Properties predicted by machine learning for materials that may not exist (not first-principles results).

crystal & symmetry & method & reflectance (450 nm) [%] \\
\hline
orthorhombic TiIrPd & Cmcm & ML-DFT (r2SCAN) & 59 \\